Output of a DFT surrogate (not simulated directly).

ML-r2SCAN meta-GGA run on Mg4TiGa (I422, tetragonal) finished: R at λ = 633 nm = 61.5 %
ML-r2SCAN+rVV10 run on ordered NbTe1.5S0.5 (P3m1, trigonal) finished: DOS(EF) = 0.458 per eV per atom
ML-r2SCAN meta-GGA run on Mg3Fe2CoGe3 (P4mm, tetragonal) finished: average interband contribution to Im(ε) in the 800–2500 nm range = 28.3
ML-r2SCAN meta-GGA run on In5Ag6Te6S9 (Fdd2) finished: R at λ = 450 nm = 28.8 %